Task: estimate the ML-HSE06 result for amorphous SiTaO$_x$N$_y$ (Si:Ta = 87:13, O:N = 71:29) (remark: a learned potential made the glass).
Answer: predicted electronic band gap taking tail states into account 3.46 eV

Task: estimate the ML-r²SCAN+D3 result for amorphous Ge$_{0.04}$Si$_{0.13}$As$_{0.43}$S$_{0.4}$ (remark: a learned potential made the glass).
Answer: predicted electronic band gap ignoring tail states 1.87 eV

Task: estimate the ML-r²SCAN+D3 result for amorphous As$_{0.1}$Sb$_{0.08}$Te$_{0.19}$Se$_{0.63}$ (remark: a learned potential made the glass).
Answer: predicted electronic band gap ignoring tail states 1.19 eV

Q: What does ML-r²SCAN give for amorphous Mg38Si33Y29 oxynitride with 32% N (remark: a learned potential made the glass)?
A: The predicted electronic band gap taking tail states into account is 3.13 eV.